Estimated by a model fitted to DFT

1. HoS(100)/Ir2Si(100) junction: surrogate r2SCAN+rVV10 W_sep 2.96 J/m2